Surrogate-model predictions

aluminum nitride, O$_{\mathrm{i}}$-Nb$_{\mathrm{Al}}$ associate; ML-estimated HSE; association energy (positive = bound) for E$_F$ at the CBM 0.64 eV
baddeleyite-type hafnium oxide, Ca$_{\mathrm{Hf}}$-C$_{\mathrm{Hf}}$ associate; ML-estimated HSE (remark: shallow levels aren't counted); (−2/−4) level relative to the valence band maximum 4.68 eV
HZO [#7], Zn$_{\mathrm{Hf}}$-Se$_{\mathrm{O}}$ associate, compositionally ordered alloy; ML-estimated HSE (remark: shallow levels aren't counted); (+2/0) level relative to the valence band maximum 1.84 eV
silicon, complex of an interstitial vanadium atom and a substitutional strontium dopant; ML-HSE (remark: shallow levels aren't counted); (+2/+1) level relative to the valence band maximum 0.17 eV
alpha-Al2O3 [R-3c], S on O's site next to interstitial Al; estimated HSE (remark: shallow levels aren't counted); (+3/+1) level relative to the valence band maximum 5.93 eV
cadmium telluride, I$_{\mathrm{i}}$ diffusion, -1 charge state; estimated r²SCAN; migration barrier 0.83 eV
4H-silicon carbide [#186], N$_{\mathrm{i}}$-Al$_{\mathrm{Si}}$ associate; surrogate HSE; association energy (positive = bound) for Al$_{\mathrm{Si}}^{-1}$ + N$_{\mathrm{i}}^{0}$ → (Al$_{\mathrm{Si}}$–N$_{\mathrm{i}}$)$^{-1}$ 0.29 eV
gallium nitride, N$_{\mathrm{i}}$-Cl$_{\mathrm{i}}$ associate; ML-HSE (remark: shallow levels aren't counted); (+1/0) level relative to the valence band maximum 1.92 eV
TiO2 [I41/amd], Sb migration by the vacancy mechanism, anatase, on Ti's site, paired with a vacancy of Ti, charge -3; ML-estimated r²SCAN; migration barrier 2.62 eV
beta-gallium oxide, Ta$_{\mathrm{Ga}}$-Nb$_{\mathrm{Ga}}$ associate; ML-HSE; association energy (positive = bound) for Nb$_{\mathrm{Ga}}^{+1}$ + Ta$_{\mathrm{Ga}}^{+1}$ → (Nb$_{\mathrm{Ga}}$–Ta$_{\mathrm{Ga}}$)$^{+2}$ 0.02 eV
monoclinic zirconia, Zr$_{\mathrm{i}}$-Sc$_{\mathrm{Zr}}$ associate; surrogate HSE (remark: shallow levels aren't counted); (+2/+1) level relative to the valence band maximum 3.69 eV
alpha-quartz silica [#154], Lu$_{\mathrm{Si}}$-I$_{\mathrm{O}}$ associate; ML-predicted HSE (remark: shallow levels aren't counted); (+2/+1) level relative to the valence band maximum 1.22 eV